Compound & Space group & Method & Remark & Result \\
\hline
AgTe$_{2}$Bi & P4/mmm & ML-r2SCAN+rVV10 & - & ω$_{p}$ 4.06 eV \\
Zr$_{85}$Ta$_{15}$ glass & - & ML-r²SCAN & a learned potential made the glass & mass density (ρ) 7.75 g/cm3 \\
Au(111)/Ca-terminated CaZrO$_{3}$(010) (orthorhombic perovskite structure) interface & - & ML-r2SCAN+rVV10 & this method failed a lab check & separation work 0.86 J/m2 \\
Ge$_{19}$Si$_{17}$Se$_{64}$ glass & - & an ML model of a learned potential & - & mass density (ρ) 3.61 g/cm3 \\